Approximate values from a learned model for real and hypothetical materials:

Formula & Space group & Theory & SOC-corrected formation energy [eV per atom] \\
\hline
K$_{6}$AuS$_{4}$ & Cm & ML-r²SCAN & -1.11 \\